Properties predicted by machine learning for materials that may not exist (not first-principles results)

crystal & space group & theory & predicted smallest valence-to-conduction band separation at the same k-point [eV] \\
\hline
Ag2MgSiO4 & I-42m & ML-r²SCANh & 2.38 \\
Li$_{6}$NClBr$_{2}$ & #12 & ML-HSE06 & 3.52 \\
YCu$_{3}$Al$_{2}$O$_{6}$ & #12 & ML-r2SCAN & 2.35 \\
BaCaSn2Se4 & Cm & ML-HSE06 & 1.09 \\
Rb$_{2}$NiTe$_{2}$ & #55 & ML-HSE06 & 2.23 \\
Sr$_{3}$Ca$_{2}$Ga$_{2}$S$_{3}$O$_{8}$ & #218 & ML-HSE06 & 3.83 \\
K$_{3}$Ba$_{4}$Ac$_{3}$Sn$_{3}$Bi$_{4}$Se$_{23}$ & #29 & ML-HSE06 & 1.62 \\
GaH$_{2}$SeF$_{8}$ & #38 & ML-r²SCAN+rVV10 & 3.72 \\
Se7O6F30 & R-3 & ML-HSE06 & 6.05 \\
CsU$_{2}$(SiO$_{4}$)$_{3}$ & #14 & ML-HSE06 & 3.22 \\
Si23H12N2O2F14 & P-1 & ML-r²SCAN+rVV10 & 2.17 \\
Mg2SnO4 & I-42m & ML-HSE06 & 4.21 \\